Estimates from a network trained on simulations for real and hypothetical materials (not first-principles results):

monoclinic Y$_{2}$W$_{2}$S$_{2}$C (C2/m, #12) | ML-DFT (r2SCAN) | ν: 0.273
Nb12VSn3 (Pmmm) | ML-DFT (r2SCAN) | ε″ (interband, 1.5 eV): 37.9